Rough figures, taken from calculations and perturbed at random

At the approximate HSE06 hybrid DFT level, a Mn substitutional on Ga complexed with an In substitutional on Ga in GaN shows a transition level below conduction band (+1/0) of 2.54 eV. At the approximate HSE06 hybrid DFT level, a N substitutional on O in quartz (SiO2) (P3221) shows a transition level below conduction band (0/-1) of 4.51 eV. At the approximate HSE06 hybrid DFT level, Ti on Hf's site next to Zr on Hf's site in HfO2 (Pca21) shows a transition level below conduction band (0/-1) of 1.77 eV. At the approximate HSE06 hybrid DFT level, a Ti substitutional on Hf complexed with a B substitutional on Si in hafnon (HfSiO4) shows a transition level below conduction band (0/-1) of 6.55 eV.